Estimates, from a fitted model

# ML-estimated coefficient of linear thermal expansion [10⁻⁶/K]; ML-estimated formation enthalpy [eV/atom]
Re0.53Mo0.47C | 4.9, -0.14
CoGe2 | 14, -0.14
P-1 CoAu2F12 | 25, -1.28
Sm3PbO | 13, -1.65
Ca2FeF6 | 15, -3.61
Co0.87Cu0.13O | 11, -1.23
Er2C2O7 | 10, -2.77
AsO4N | 24, -0.68
C2/c Cd3TeS6 | 14, -0.43
Pnma Al1.002Fe0.003HO1.25S0.75 | 11, -1.98
SrSi2RuO7 | 8.0, -2.69
AgIn4.4La0.6S8 | 11, -0.85
Na2MgSe2 | 24, -1.37
Ir5ZnB2 | 8, -0.22
Cu0.15Ag0.85I | 18, -0.33
P6/mmm PrO5 | 20, -1.65
Li4Ga2TeS7 | 16, -1.01
S3SiSr | 15, -1.58
Zr4InN3 | 9, -1.57
VAl2 | 12, -0.24
Cs2Mg2Al2BiF15 | 17, -3.42
SrSbO4 | 10, -2.27
Mg6ZrGe3W2O20 | 6.0, -2.64
Y0.65Lu0.35BaO3 | 10, -3.31
Zr4Nb0.47Mn0.53N5 | 8, -1.73
Hg2Se | 27, -0.13
SO | 31, -0.85
YTe13 | 19, -0.21
Nd2Ge2O7 | 8, -2.90
Y1.6Ga0.4O3 | 10, -3.60
Ba2Bi2S3O2 | 16, -1.66
Cm Al3Mn4O10Tb | 9, -2.89